Estimates, from a fitted model

ML-estimated rigidity modulus [GPa]
MoAlO: 110
CuAs2F12: 10.4
GeSb6: 20.3
ErRuC: 72
Be0.081Fe2.925Mn0.069O12P0.1Si3V1.8: 68
Be0.7Cd0.3S: 41.1
Sb2.01As1.99: 27.8
Zn3Bi2: 15.1
Ca2Zr7O16: 87
Sc5GeSe5: 45.7
NiH2: 60
TiSn3: 37.9
cubic Mn0.95Ni0.05 (Im-3m): 75
Sn0.7Ge0.3: 26.1
Rh2.92Ni0.08Ca1.1C1.8: 74
cubic Ti0.6Zr0.4C (Fm-3m): 177
Be2CO4: 56
LiScTa3BiO11: 66
InAg2TcO6: 22.8
Eu8Zr2Si2O9: 55
Sr2YZn3O7: 51
BaCoNiAs2: 35.7
MoTbV: 34.0
orthorhombic Be0.97Cr0.03Cl2 (Ibam): 8.6
RhSi2: 49.0
Nd2BaFe2O7: 71
Mn5Si0.15P0.85B2: 117
BaFe1.73Co0.27As2: 40.6
SrScH5: 39.9
AlGe3Ta4: 93
rhombohedral Mn0.98Mg0.01Ca0.01CO2.25S0.75 (R-3c): 30.8
La4Zr3SnC5: 59